Machine-learning estimates, not calculations

Calculations on a Fm-3m YB₁₂(100)/Fm-3m Ca(100) junction with ML-r²SCAN+rVV10 yield a W_sep of 2.62 J/m².
Calculations on a P4/nmm PaAs₂(001)/P6₃/mmc MoS₂(0001) junction with ML-r²SCAN+rVV10 (remark: this method failed a lab check: work of separation) yield a W_sep of 0.46 J/m².
With ML-r²SCAN+rVV10, we obtain for Im-3m Li(110) on P63/mmc GaSe(0001) (remark: this method failed a lab check: work of separation) a W_sep of 0.75 J/m².
Calculations on a P-6m2 NbN(10-10)/P-43m Cu₃TaTe₄(110) junction with ML-r²SCAN+rVV10 (remark: this method failed a lab check: work of separation) yield a W_sep of 0.6 J/m².
With ML-r²SCAN+rVV10, we obtain for a Fm-3m ZrB₁₂(100)/Pnma Ni₂Ge(100) junction a W_sep of 3.36 J/m².
With ML-r²SCAN+rVV10, we obtain for a P6₃/mmc Ti₂GaN(10-10)/R-3m Bi(0001) junction a W_sep of 1.04 J/m².
With ML-r²SCAN+rVV10, we obtain for Cmcm HfSi2(010) on Pnna GeAsSe(001) (remark: this method failed a lab check: work of separation) a W_sep of 2.05 J/m².
Calculations on Sr(111) on KBr(110) (rock salt structure) with ML-r²SCAN+rVV10 (remark: this method failed a lab check: a work of adhesion's change between two substrates) yield a W_sep of 0.34 J/m².
With ML-r²SCAN+rVV10, we obtain for Fm-3m Ag(100) on P-6m2 LiPd(10-11) a W_sep of 2.08 J/m².
With ML-r²SCAN+rVV10, we obtain for CuZn(110)/MgCO₃(10−14) (calcite structure) (remark: this method failed a lab check: a work of adhesion's change between two substrates) a W_sep of 0.46 J/m².
Calculations on a Fm-3m Cu(110)/Pm-3m Ca₃PN(110) junction with ML-r²SCAN+rVV10 (remark: this method failed a lab check: work of separation) yield a W_sep of 1.8 J/m².
With ML-r²SCAN+rVV10, we obtain for a C2/m ZnV₂O₆(001)/Fd-3m Si(110) junction a W_sep of 0.84 J/m².
With ML-r²SCAN+rVV10, we obtain for a Fm-3m HfN(100)/Cmcm Zr₃AlN(001) junction a W_sep of 2.64 J/m².
With ML-r²SCAN+rVV10, we obtain for P63/mmc Ti2AlN(0001) on I4/mmm Ba2PbO4(001) (remark: this method failed a lab check: work of separation) a W_sep of 4.37 J/m².
Calculations on Fm-3m Ag(110) on Fm-3m Li2Se(110) with ML-r²SCAN+rVV10 (remark: this method failed a lab check: work of separation) yield a W_sep of 0.91 J/m².
Calculations on P21/m Pt6Si5(001) on Pnnm InS(101) with ML-r²SCAN+rVV10 (remark: this method failed a lab check: work of separation) yield a W_sep of 1.55 J/m².